ML-DD-RSH-CAM gives antisite Ga on the Zr sublattice (GaZr) in GaZr$_3$N$_5$ (Cmc2$_1$) (remark: further charges may be stable) an E(1+/0) - E$_{VBM}$ of 0.32 eV.
ML-r2SCAN gives O in the Cu matrix (T = 650 K) a free energy of solute segregation to grain boundaries of -0.83 eV.
ML-r2SCAN gives a neutral Ag vacancy defect (VAg) in Cu$_2$AgAs$_4$ClO$_{12}$ (P2$_1$/c) (Ag-rich limit) a ΔE$_f$ of 1.09 eV.
ML-r2SCAN gives Y$_{0.47}$Si$_{0.41}$Ti$_{0.12}$O$_x$N$_y$ glass (N/(N+O) = 0.26) (remark: a learned potential made the glass) a predicted E$_{gap}$ (incl. tail states) of 2.64 eV.
ML-r²SCAN+rVV10 predicts that the CrCuP$_2$Se$_6$ bilayer (remark: this method failed a lab check) has a separation work of 0.274 J/m2.
an ML model of the study of a defect (r²SCAN+rVV10, against HSE06's band edges, with one trapped carrier's self-interaction removed) gives I on Se's site in NaInSe2 (R-3m) (remark: further charges may be stable) an E$_{form}$ (mid-gap Fermi level, growth conditions favoring the defect) of 0.49 eV.
ML-r²SCAN+rVV10 with HSE06 band edges predicts that Br incorporated on the Se sublattice (BrSe) in BaB$_2$Se$_4$ (Cccm) (remark: further charges may be stable) has an E(1+/0) - E$_{VBM}$ of 2.09 eV.
ML-r²SCAN+rVV10 with HSE06 band edges gives MoSe$_2$ monolayer in contact with TiSe$_2$ (remark: this method failed a lab check) an electron injection barrier of 1.54 eV.
ML-r²SCAN+rVV10 predicts that K$_2$PbZrTe$_4$ (P2/m) has a hole mass of 0.40 m0.
ML-r²SCAN+rVV10 with HSE06 band edges gives monolayer PtS2 on Sb(01-12) (remark: this method failed a lab check) an electron injection barrier of 0.62 eV.
ML-r²SCAN+rVV10 gives cubic LiBr(100) grown on fcc Cu(111), coincidence cell 4 (remark: this method failed a lab check) an interface separation energy of 0.63 J/m2.
ML-r2SCAN gives amorphous Ni66Ti34 (remark: a learned potential made the glass) a mass density (ρ) of 7.39 g/cm³.
ML-r²SCAN+D3 gives S$_{22}$Sb$_{45}$Te$_{33}$ glass (remark: a learned potential made the glass) an energy of formation (E$_{form}$) of -0.07 eV atom⁻¹.
ML-r2SCAN predicts that Ba8Ca2P (P1) has an incompressibility of 10.5 GPa.
ML-r²SCAN+rVV10 predicts that rock-salt KH(110) grown on chalcopyrite MgGeP$_2$(110) (remark: this method failed a lab check) has an interface separation energy of 1.13 J/m2.
ML-r²SCAN+rVV10 predicts that Cs$_2$ZrMnP$_2$S$_6$O$_3$ (P-1) has a formation enthalpy of -1.64 eV atom⁻¹.
ML-r2SCAN predicts that BaCoSi (P4/nmm) (remark: without LO-TO splitting) has a highest optical phonon frequency at Γ of 369 cm⁻¹.
ML-r2SCAN gives Ca$_7$Sn$_3$N$_2$ (P-1) a predicted E$_g$ of 0.00 eV.
ML-r²SCAN+rVV10 with HSE06 band edges gives tetragonal LaOBr(001)/orthorhombic Sr$_2$Sn(001) a valence band discontinuity ΔE$_v$ (positive if higher in LaOBr) of -4.58 eV.
ML-DD-RSH-CAM gives Sn incorporated on the Ga sublattice (SnGa) in HgGa$_4$As$_4$Se (R3m) (remark: further charges may be stable) an E(1+/0) - E$_{VBM}$ of 1.13 eV.
ML-HSE06 predicts that Sr$_2$Ga$_2$SiS$_7$ (P2$_1$) has an ε$_∞$ of 4.70.
ML-HSE06 + spin-orbit coupling predicts that the In$_{0.625}$Al$_{0.125}$Ga$_{0.25}$Sb/In$_{0.9375}$Ga$_{0.0625}$Sb heterojunction grown on InSb(001) (remark: this method failed a lab check) has a conduction band discontinuity ΔE$_c$ (positive if higher in In$_{0.9375}$Ga$_{0.0625}$Sb) of -0.08 eV.
ML-r2SCAN gives SrPd$_2$In$_2$ (P4/nmm) a modulus of elasticity in shear of 14.8 GPa.
ML-r2SCAN predicts that Ca$_5$YZn$_6$ (Cmmm) has an incompressibility of 40.1 GPa.
ML-r²SCAN+rVV10 gives La6VInGa2F6 (R3m) a modulus of elasticity in shear of 32.7 GPa.
ML-r2SCAN predicts that Np$_4$Fe$_3$BiPb$_4$O$_{24}$ (R3) has a formation enthalpy of -2.09 eV atom⁻¹.
ML-r2SCAN predicts that a neutral S vacancy defect (VS) in Zn$_3$BeS$_4$ (I-42m) (S-rich limit) has a ΔE$_f$ of 3.96 eV.
ML-r2SCAN gives BaSrNiSi2O7 (P21) a hole mass of 16.3 m0.
ML-r2SCAN predicts that Ce and Co on each other's sites in La2CeCo4 (No. 166) (charge: 0) has a ΔE for site exchange of a nearby atom pair of 1.68 eV.
ML-r²SCAN with HSE06's shift predicts that Si$_{0.67}$Al$_{0.33}$O$_x$N$_y$ glass (N/(N+O) = 0.47) (remark: a learned potential made the glass; this method failed a lab check) has a predicted band gap energy by the Tauc method of 5.21 eV.
ML-r2SCAN predicts that ZrO$_2$ covered by largely disordered Rh$_3$Mg, with 7 interfacial O atoms per nm² (remark: a learned potential made the glass; this method failed a lab check) has an effective workfunction Φ$_{eff}$ of 5.03 eV.
ML-r²SCAN+rVV10 with HSE06 band edges predicts that Ir(111) on Si2N2O(110) (sinoite structure) has an electron injection barrier of 4.56 eV.